Estimates, from a fitted model

For each compound: ML-estimated electron effective mass [m₀]; ML-estimated incompressibility [GPa]
YAg<sub>2</sub>Au<sub>2</sub>F<sub>15</sub> (yttrium silver gold fluoride), 3.92, 24.0
Ba<sub>3</sub>Sb<sub>2</sub>S<sub>6</sub>, 0.95, 31.1
GeSb, 0.199, 40.8
Cd<sub>1.45</sub>Fe<sub>1.067</sub>Co<sub>0.033</sub>Sn<sub>0.45</sub>O<sub>4</sub>, 2.86, 179
KCdP (potassium cadmium phosphide), 0.113, 35.2
Eu<sub>2</sub>SnS<sub>2.8</sub>O<sub>1.2</sub>, 0.431, 59
Zn<sub>1.71</sub>Cd<sub>1.29</sub>P<sub>2</sub> (zinc cadmium phosphide), 0.123, 68
ordered In<sub>0.875</sub>Al<sub>0.125</sub>As, 0.0334, 61
RbGaTe<sub>2</sub> (rubidium gallium telluride), 0.351, 17.7
ordered Al<sub>0.5</sub>Ga<sub>0.5</sub>Sb, 0.102, 57
BeAs2 (space group I4122), 0.456, 71
KCdSb (potassium cadmium antimonide), 0.093, 25.2
Cd<sub>1.45</sub>Sc<sub>1.1</sub>Sn<sub>0.45</sub>S<sub>3.68</sub>Se<sub>0.32</sub>, 0.461, 66
Eu<sub>3</sub>ONSSe, 0.98, 81
NaCdSb, 0.155, 30.8